formula; symmetry; theory; remark; result
Mg6In26As6Rh3; I-42m, #121; ML-r2SCAN+rVV10; -; maximum plasma frequency 3.23 eV
C5H5OCl2; P21/m, #11; ML-r2SCAN+rVV10 shifted to the HSE06 gap; -; refractive index at a wavelength of 589 nm 1.80
CoZnBa2O4; Pmma, #51; ML-r2SCAN+U shifted to the HSE06 gap; -; optical birefringence (λ → ∞) 0.038
amorphous Co71Ir20Si5P4; -; ML-DFT-r2SCAN; a learned potential made the glass; avg. bond length 2.549 Å
GdAgSeTe; R3m, #160; ML-r2SCAN+rVV10 shifted to the HSE06 gap; -; optical birefringence (λ → ∞) 0.047
BiNTe3; P21/m, #11; ML-r2SCAN+SOC; -; linear spin-splitting coefficient for holes 0.0000 eV Å
Y2ZnSe2S2; C2, #5; ML-r2SCAN+SOC; -; E_g (r2SCAN+SOC) 1.90 eV
Ru2CuCo6O12; C2/m, #12; ML-r2SCAN shifted to the HSE06 gap; -; direct-transition absorption coefficient α(589 nm) 10.9 per μm